Estimated by a model fitted to DFT

Calculations on Si on Hf's site next to interstitial vanadium (V, which isn't a vacancy) in monoclinic HfO2 (space group P21/c) with ML-estimated hybrid DFT (HSE06) yield a binding energy (positive if they attract) (Si_Hf(0) + vanadium_i(+2) → Si_Hf–vanadium_i(+2)) of 1.26 eV. Calculations on interstitial H next to interstitial Ni in wurtzite ZnO (space group P63mc) with estimated hybrid DFT (HSE06) yield a binding energy (positive if they attract) (Fermi level at the conduction band's bottom) of 0.25 eV. Calculations on the nitrogen-copper pair (N<sub>i</sub>–Cu<sub>i</sub>) in wurtzite gallium(III) nitride (space group #186) with surrogate hybrid DFT (HSE06) yield a binding energy (positive if they attract) (Cu_i(+1) + N_i(+1) → Cu_i–N_i(+2)) of -0.06 eV. Calculations on a vacancy of As next to interstitial Mn in cubic BAs (space group F-43m) with surrogate hybrid DFT (HSE06) yield a binding energy (positive if they attract) (v_As(-1) + Mn_i(0) → v_As–Mn_i(-1)) of 2.41 eV. Calculations on the lithium-fluorine pair (Li<sub>i</sub>–F<sub>i</sub>) in corundum (aluminum oxide) with surrogate hybrid DFT (HSE06) yield a binding energy (positive if they attract) (F_i(+1) + Li_i(+1) → F_i–Li_i(+2)) of -0.02 eV. With ML-hybrid DFT (HSE06), we obtain for the zirconium-germanium pair (Zr<sub>Zn</sub>–Ge<sub>Zn</sub>) in IGZO (InGaZnO<sub>4</sub>) (space group #10) (chemically ordered alloy) a binding energy (positive if they attract) (Ge_Zn(+2) + Zr_Zn(+2) + 2 e⁻ → Ge_Zn–Zr_Zn(+2)) of -0.71 eV. With ML-hybrid DFT (HSE06), we obtain for Be on Si's site next to Ca on Si's site in alpha-quartz SiO2 (space group P3221) a binding energy (positive if they attract) (Be_Si(0) + Ca_Si(0) → Be_Si–Ca_Si(0)) of 3.33 eV. With surrogate hybrid DFT (HSE06), we obtain for the cadmium-boron pair (Cd<sub>C</sub>–B<sub>C</sub>) in diamond (carbon) a binding energy (positive if they attract) (B_C(-1) + Cd_C(-2) → B_C–Cd_C(-3)) of -3.4 eV.